amorphous Hf89Sc11 oxynitride with 50% N | ML-r²SCAN with HSE06's shift (remark: a learned potential made the glass; this method failed a lab check) | estimated band gap energy by the Tauc method: 3.20 eV
amorphous Hf0.91Mg0.09O1.91 | ML-r²SCAN with HSE06's shift (remark: a learned potential made the glass; this method failed a lab check) | estimated band gap energy by the Tauc method: 5.51 eV